{"formula": "PdSc4Ge3O14", "sg": "I-4m2", "xc": "ML-r2SCAN+U", "predicted energy band gap [eV]": 1.9}
{"formula": "VPRu2O8", "sg": "I4/mmm", "xc": "ML-DFT (r2SCAN)", "modulus of rigidity [GPa]": 123}
{"formula": "Tl(0001) coating on Si3N4(0001) (α-silicon nitride structure)", "xc": "ML-r2SCAN+rVV10", "remark": "this method failed a lab check", "work of separation [J m⁻²]": 0.8}
{"formula": "C28H28Cu2I2N6S2", "sg": "P-1", "xc": "ML-r2SCAN+rVV10", "electron effective mass m* [m0]": 8}